Estimates, from a fitted model

For each compound: ML-estimated bandgap [electron volts]; ML-estimated melting point T_m [K]; ML-estimated modulus of elasticity [GPa]; ML-estimated volume per atom [Å³]; ML-estimated ΔH_f [eV/atom]
ScCu0.2Zn0.8Ca0.03O2 = 3.8 1900 165 12.16 -2.87
In1.92Al0.08Te3 (P-31c, No. 163) = 1.0 930 31.1 35.3 -0.45
I1 Sb3 Se4 = 1.3 820 31.3 29.0 -0.24
Lu0.26Ho0.74VO4 = 3.7 2000 142 13.18 -3.17
Cs6Ge2Se7 = 2.5 990 17.8 38.5 -1.17
Cs2 F4 I2 Te1 = 2.2 690 15.7 30.6 -1.95
BaSm4Mn2Cr2O14 = 1.6 2100 191 12.22 -3.08
Nb4Cu4Ru4O19 = 1.2 1400 126 11.32 -1.76
Cs3Sb1.07Bi0.93Cl9 = 2.8 890 19.8 33.5 -1.59
Tl0.96Na0.04ErSe2 = 1.5 1500 60 27.9 -1.50
Dy4 S4 Se4 Ti1 = 0.43 1600 86 22.9 -1.99
Zn0.15Hg0.85Se = 0.46 1100 42.5 27.4 -0.30
Ag2 Al2 Se6 Si1 = 2.7 1100 48.4 23.8 -0.70
Ba0.85Sr0.15B6 = 2.3 2600 285 11.15 -0.48
Ga0.95As1.05Te0.3 = 1.0 1200 86 24.1 -0.37
As0.8P1.2SO6 = 5.4 570 36.6 13.58 -1.74
Cd1 K2 O6 S2 = 5.3 970 47.3 15.63 -1.76
As1 Ga1 Si2 = 1.3 1300 129 21.2 -0.18
P63/mmc MoSe0.33Te1.67 = 1.1 1400 72 24.2 -0.40
Ag3 K1 S2 (Pbcn, No. 60) = 1.3 1100 36.8 22.3 -0.50
As1 I3 Li6 = 2.7 1000 31.2 24.8 -1.12
InCa4As4.2Br1.8 = 1.5 1400 58 26.0 -1.29
Cd1 Eu1 Se4 Si1 = 2.4 1200 48.4 26.7 -1.17
Cr2 O6 Sb1 Tb1 = 2.0 1900 212 11.48 -2.54